Approximate values: calculated results with some random noise added.

With the approximate DFT-HSE06 functional, the (0/−) charge transition level below the CBM for antimony at a substitutional site complexed with zinc at a substitutional site in Si-I works out to 1.01 eV.
Within the approximate DFT-r2SCAN approximation, the three-dimensional diffusion barrier (upper limit) for Ag migration by the interstitial mechanism in Al2O3 (C2/m, θ-phase, charge +1) (remark: The lowest form's or the saddle's largest moves, in the smaller cell and then in HSE06, add up to over 0.8 Å, so HSE06's value is less sure) takes the value 3.2 eV.
At the approximate DFT-r2SCAN level, the ideal work of separation with unrelaxed surfaces for Pt3Nb on an a-ZrO2 substrate (remark: a learned potential made the glass) is 1.97 J/m^2.
For the migration energy (E_m) for three-dimensional transport for S migration by the interstitial mechanism in LaAlO3 (R-3c, rhombohedral, charge -2), the approximate DFT-r2SCAN value is about 1.8 eV.
The approximate DFT-r2SCAN complex binding energy (energy cost of separating the pair) for N_O^•• + Ti_Zr^× -> (N_O-Ti_Zr)^•• for nitrogen replacing oxygen complexed with titanium replacing zirconium in monoclinic O2Zr (P2_1/c, monoclinic) is about 0.65 eV.
For Sb for Si in plane 2 (site 4, with 4 Si as neighbours) at a contact of amorphous Mo0.33Si0.67 on Si, sample 2, we find the approximate r2SCAN (Ansatz, unrelaxed, k points: 2, spin orbit: False) change in electron Schottky barrier height to be -0.49 eV.
The value we adopt for the approximate DFT-HSE06 (+/0) charge transition level below the CBM of vanadium replacing silicon complexed with interstitial fluorine in 4H-CSi is 2.4 eV.
At the approximate DFT-HSE06 level, the barrier to migration in the [0 0 1] direction for gold hopping between interstitial positions in zircon-type HfO4Si (-1 charge state) is about 0.53 eV.
Using approximate DFT-HSE06, we find that the complex binding energy (energy cost of separating the pair) for neutral pair from neutral constituents for N on O's site next to interstitial H in hexagonal La2O3 (P-3m1) is about 3.96 eV.
Note on aluminum replacing gallium complexed with tin replacing gallium in α-GaN: energy of the lowest-lying structure found with net charge +1 and pair distance 4.5 Å, referenced to the closest pair with approximate DFT-r2SCAN is -0.2 eV.
At the approximate DFT-r2SCAN level, the energy of partitioning from GaAs into In0.25Ga0.75As for the In0.25Ga0.75As/GaAs(001) heterojunction with an interfacial H interstitial (1.56×10¹⁴/cm²) is -0.31 eV.
Result for magnesium replacing hafnium complexed with tin replacing hafnium in monoclinic HfO2 (P2_1/c, monoclinic), approximate DFT-HSE06 level, complex binding energy (energy cost of separating the pair) for neutral pair from neutral constituents: 0.1 eV.
In approximate DFT-HSE06, the valence band discontinuity ΔE_v (positive if higher in In0.5Al0.5As) associated with the In0.5Al0.5As/InP(001) heterojunction is 0.29 eV.
Property: conduction band discontinuity ΔE_c (positive if higher in GaSb); system: the interface of In0.1875Ga0.8125P0.1875Sb0.8125 with GaSb on a (001) GaSb substrate; approximate HSE06 with spin–orbit coupling value: 0.1 eV.
The value we adopt for the approximate PBE0 (0/2−) charge transition level above the VBM of boron replacing silicon complexed with phosphorus replacing silicon in orthorhombic N2OSi2 (Cmc2_1, orthorhombic) is 5.86 eV.
In this work, the E(solute at interface) − E(solute in bulk Si0.5Ge0.5) for Cl in an interfacial interstitial site of the Si0.5Ge0.5/Si(110) heterostructure (1.19×10¹⁴/cm²) (remark: the alloy is an ordered stand-in) at the approximate DFT-r2SCAN level is about 0.0 eV.
